Estimates, from a fitted model

Columns: ML-estimated lattice parameter [Å]; ML-estimated atomic volume [Å³]
Cs2RhC2 [P-3m1]: 5.854 29
LaH6Au3C6S3N6 [P63/mcm]: 8.47 15.9
Mn2Sb4Cu10Se13 [I-43m]: 9.21 21
RbBe4Cr4B12O28 [P-43m]: 8.26 8.6
SrSiAu3 [P4/nmm]: 5.993 21
Cr3Fe3Zn3Pd [Fm-3m]: 6.33 13.2
Y4NiTe6O [P6_3mc]: 7.53 27
BaGe3Rh0.96Pd0.04 [I4mm]: 4.574 21